{"compound": "β-Al0.5Ga1.5O3/β-AlIn0.5Ga0.5O3 heterojunction, coherently strained to (001)-oriented β-Al0.75Ga1.25O3", "method": "an ML model of a dielectric-dependent hybrid+SOC", "remark": "this method failed a lab check", "electron barrier from the first layer into the second layer [eV]": -0.35}
{"compound": "AgTaO3/KTaO3 heterojunction, coherently strained to (001)-oriented PbZr0.5Hf0.5O3", "method": "an ML model of a dielectric-dependent hybrid+SOC", "remark": "this method failed a lab check", "electron barrier from the first layer into the second layer [eV]": -0.15}
{"compound": "SrHfO3/PbZr0.75Sn0.25O3 heterojunction, coherently strained to (001)-oriented SrTiO3", "method": "an ML model of a dielectric-dependent hybrid+SOC", "remark": "this method failed a lab check", "electron barrier from the first layer into the second layer [eV]": -2.12}
{"compound": "PbSnO3/BaHf0.25Ti0.75O3 heterojunction, coherently strained to (001)-oriented LaAl0.25Sc0.75O3", "method": "an ML model of a dielectric-dependent hybrid+SOC", "remark": "this method failed a lab check", "electron barrier from the first layer into the second layer [eV]": -0.19}
{"compound": "AgNbO3/KNbO3 on BaTiO3(001)", "method": "an ML model of a dielectric-dependent hybrid+SOC", "remark": "this method failed a lab check", "electron barrier from the first layer into the second layer [eV]": -0.01}
{"compound": "β-In0.5Ga1.5O3/β-Ga2O3 heterojunction, coherently strained to (001)-oriented β-Al1.5In0.5O3", "method": "an ML model of a dielectric-dependent hybrid+SOC", "remark": "this method failed a lab check", "electron barrier from the first layer into the second layer [eV]": 0.33}
{"compound": "BaZrO3/Ba0.5Sr0.5Sn0.5Ti0.5O3 heterojunction, coherently strained to (001)-oriented LaScO3", "method": "an ML model of a dielectric-dependent hybrid+SOC", "remark": "this method failed a lab check", "electron barrier from the first layer into the second layer [eV]": -0.18}
{"compound": "AgTaO3/KNbO3 on Sr0.5Ca0.5HfO3(001)", "method": "an ML model of a dielectric-dependent hybrid+SOC", "remark": "this method failed a lab check", "electron barrier from the first layer into the second layer [eV]": -0.74}
{"compound": "PbHf0.5Ti0.5O3/SrZrO3 on SrZr0.25Sn0.75O3(001)", "method": "an ML model of a dielectric-dependent hybrid+SOC", "remark": "this method failed a lab check", "electron barrier from the first layer into the second layer [eV]": 1.40}
{"compound": "β-AlGaO3/β-AlIn0.25Ga0.75O3 heterojunction, coherently strained to (001)-oriented β-In0.25Ga1.75O3", "method": "an ML model of a dielectric-dependent hybrid+SOC", "remark": "this method failed a lab check", "electron barrier from the first layer into the second layer [eV]": -0.31}
{"compound": "YScO3/KTa0.5Nb0.5O3 heterojunction, coherently strained to (001)-oriented YScO3", "method": "an ML model of a dielectric-dependent hybrid+SOC", "remark": "this method failed a lab check", "electron barrier from the first layer into the second layer [eV]": -3.35}
{"compound": "PbTiO3/BaTiO3 heterojunction, coherently strained to (001)-oriented GdScO3", "method": "an ML model of a dielectric-dependent hybrid+SOC", "remark": "this method failed a lab check", "electron barrier from the first layer into the second layer [eV]": -0.05}
{"compound": "Sr0.5Pb0.5Hf0.5Sn0.5O3/CaTiO3 heterojunction, coherently strained to (001)-oriented YAlO3", "method": "an ML model of a dielectric-dependent hybrid+SOC", "remark": "this method failed a lab check", "electron barrier from the first layer into the second layer [eV]": -0.88}
{"compound": "NaTaO3/SrZr0.75Hf0.25O3 heterojunction, coherently strained to (001)-oriented NaNbO3", "method": "an ML model of a dielectric-dependent hybrid+SOC", "remark": "this method failed a lab check", "electron barrier from the first layer into the second layer [eV]": 1.47}
{"compound": "La0.5Bi0.5InO3/KNbO3 heterojunction, coherently strained to (001)-oriented KTaO3", "method": "an ML model of a dielectric-dependent hybrid+SOC", "remark": "this method failed a lab check", "electron barrier from the first layer into the second layer [eV]": -1.83}
{"compound": "Sr0.5Pb0.5HfO3/K0.5Ag0.5NbO3 heterojunction, coherently strained to (001)-oriented LaScO3", "method": "an ML model of a dielectric-dependent hybrid+SOC", "remark": "this method failed a lab check", "electron barrier from the first layer into the second layer [eV]": -1.96}
{"compound": "BaTiO3/LaAl0.75Lu0.25O3 on SrHfO3(001)", "method": "an ML model of a dielectric-dependent hybrid+SOC", "remark": "this method failed a lab check", "electron barrier from the first layer into the second layer [eV]": 2.76}
{"compound": "SrHfO3/Ba0.5Pb0.5SnO3 heterojunction, coherently strained to (001)-oriented GdScO3", "method": "an ML model of a dielectric-dependent hybrid+SOC", "remark": "this method failed a lab check", "electron barrier from the first layer into the second layer [eV]": -2.71}
{"compound": "SrSn0.25Ti0.75O3/SrHf0.5Ti0.5O3 heterojunction, coherently strained to (001)-oriented Sr0.5Pb0.5Zr0.25Sn0.75O3", "method": "an ML model of a dielectric-dependent hybrid+SOC", "remark": "this method failed a lab check", "electron barrier from the first layer into the second layer [eV]": 0.73}
{"compound": "SrSn0.5Ti0.5O3/La0.5Y0.5Al0.5Lu0.5O3 heterojunction, coherently strained to (001)-oriented LaScO3", "method": "an ML model of a dielectric-dependent hybrid+SOC", "remark": "this method failed a lab check", "electron barrier from the first layer into the second layer [eV]": 2.12}
{"compound": "LaScO3/KTaO3 heterojunction, coherently strained to (001)-oriented PrScO3", "method": "an ML model of a dielectric-dependent hybrid+SOC", "remark": "this method failed a lab check", "electron barrier from the first layer into the second layer [eV]": -2.50}
{"compound": "Sr0.5Ca0.5HfO3/Ba0.5Sr0.5TiO3 heterojunction, coherently strained to (001)-oriented GdScO3", "method": "an ML model of a dielectric-dependent hybrid+SOC", "remark": "this method failed a lab check", "electron barrier from the first layer into the second layer [eV]": -2.40}
{"compound": "PbSn0.5Ti0.5O3/KTa0.75Nb0.25O3 heterojunction, coherently strained to (001)-oriented Ca0.5Pb0.5SnO3", "method": "an ML model of a dielectric-dependent hybrid+SOC", "remark": "this method failed a lab check", "electron barrier from the first layer into the second layer [eV]": -0.54}
{"compound": "NaTaO3/KNbO3 on GdScO3(001)", "method": "an ML model of a dielectric-dependent hybrid+SOC", "remark": "this method failed a lab check", "electron barrier from the first layer into the second layer [eV]": -1.03}
{"compound": "β-Al0.5Ga1.5O3/β-Al0.5In0.25Ga1.25O3 heterojunction, coherently strained to (010)-oriented β-Al0.5Ga1.5O3", "method": "an ML model of a dielectric-dependent hybrid+SOC", "remark": "this method failed a lab check", "electron barrier from the first layer into the second layer [eV]": -0.30}
{"compound": "SrSnO3/KTa0.5Sb0.5O3 heterojunction, coherently strained to (001)-oriented KTaO3", "method": "an ML model of a dielectric-dependent hybrid+SOC", "remark": "this method failed a lab check", "electron barrier from the first layer into the second layer [eV]": 0.58}
{"compound": "β-Al1.25In0.5Ga0.25O3/β-Al0.5In0.25Ga1.25O3 heterojunction, coherently strained to (010)-oriented β-Al0.75Ga1.25O3", "method": "an ML model of a dielectric-dependent hybrid+SOC", "remark": "this method failed a lab check", "electron barrier from the first layer into the second layer [eV]": -0.13}
{"compound": "BaZr0.25Ge0.75O3/LaScO3 heterojunction, coherently strained to (001)-oriented BiScO3", "method": "an ML model of a dielectric-dependent hybrid+SOC", "remark": "this method failed a lab check", "electron barrier from the first layer into the second layer [eV]": 2.64}
{"compound": "KTa0.75Nb0.25O3/LaLuO3 on SrTiO3(001)", "method": "an ML model of a dielectric-dependent hybrid+SOC", "remark": "this method failed a lab check", "electron barrier from the first layer into the second layer [eV]": 3.61}
{"compound": "β-Al1.5In0.5O3/β-Al0.5In0.25Ga1.25O3 heterojunction, coherently strained to (010)-oriented β-Al0.75Ga1.25O3", "method": "an ML model of a dielectric-dependent hybrid+SOC", "remark": "this method failed a lab check", "electron barrier from the first layer into the second layer [eV]": -0.56}
{"compound": "La0.5Y0.5Sc0.75Lu0.25O3/SrHfO3 on NdScO3(001)", "method": "an ML model of a dielectric-dependent hybrid+SOC", "remark": "this method failed a lab check", "electron barrier from the first layer into the second layer [eV]": -0.62}
{"compound": "β-Al0.5In0.25Ga1.25O3/β-In0.5Ga1.5O3 on β-Ga2O3(010)", "method": "an ML model of a dielectric-dependent hybrid+SOC", "remark": "this method failed a lab check", "electron barrier from the first layer into the second layer [eV]": -0.72}